Values estimated by a neural network for known or invented materials (not first-principles results):

When the interface of SrSnO$_3$ with KTa$_x$Nb$_{1-x}$O$_3$ (x = 0.25), pseudomorphic on Ba$_{0.5}$Pb$_{0.5}$Ti$_{0.25}$Ge$_{0.75}$O$_3$(001) is calculated with an ML model of a dielectric-dependent hybrid+SOC (remark: this method failed a lab check), the hole barrier from the first layer into the second is -0.55 eV.
When the interface of PbZr$_x$Ti$_{1-x}$O$_3$ (x = 0.5) with KTaO$_3$, pseudomorphic on SrTiO$_3$(001) is calculated with an ML model of a dielectric-dependent hybrid+SOC (remark: this method failed a lab check), the hole barrier from the first layer into the second is 1.22 eV.
We ran an ML model of a dielectric-dependent hybrid+SOC on the interface of β-AlIn$_x$Ga$_{1-x}$O$_3$ (x = 0.25) with β-Al$_{1.25}$In$_{0.25}$Ga$_{0.5}$O$_3$, pseudomorphic on β-Al$_{1.5}$In$_{0.25}$Ga$_{0.25}$O$_3$(010) (remark: this method failed a lab check) and found that its hole barrier from the first layer into the second is 0.08 eV.
When NaSbO3/CaHf0.25Sn0.75O3 on LaAl0.5Ga0.5O3(001) is calculated with an ML model of a dielectric-dependent hybrid+SOC (remark: this method failed a lab check), the hole barrier from the first layer into the second is -0.34 eV.